Machine-learning estimates, not calculations

Formula  Functional  Remark  Interfacial work of separation [J m⁻²]
TaS3 (10-1) on an YOF (01-12) substrate  ML-predicted r2SCAN+rVV10  this method failed a lab check: work of separation  0.32
Pd2Ge (11-21) on an AgGaTe2 (110) substrate  ML-predicted r2SCAN+rVV10  this method failed a lab check: work of separation  1.07